melt-quenched amorphous Ga20Se19S61; an ML model of a learned potential; mass density ρm 2.99 g cm⁻³
melt-quenched amorphous Si0.95Sc0.05O1.093N0.588; an ML model of a learned potential; mass density ρm 2.63 g cm⁻³
melt-quenched amorphous Ga7As7Se86; an ML model of a learned potential; mass density ρm 4.20 g cm⁻³
amorphous Al46Si45La4Mg5 oxide; an ML model of a learned potential; mass density ρm 2.71 g cm⁻³
melt-quenched amorphous (La2O3)0.326(SiO2)0.519(Al2O3)0.096(Sc2O3)0.059; an ML model of a learned potential; mass density ρm 4.52 g cm⁻³
melt-quenched amorphous (SiO2)0.618(Sc2O3)0.237(Y2O3)0.079(TiO2)0.066; an ML model of a learned potential; mass density ρm 3.19 g cm⁻³
72.1MgO-26.4SiO2-1.5Al2O3 glass (mol%); an ML model of a learned potential; mass density ρm 2.83 g cm⁻³
melt-quenched amorphous As43Se7S50; an ML model of a learned potential; mass density ρm 3.21 g cm⁻³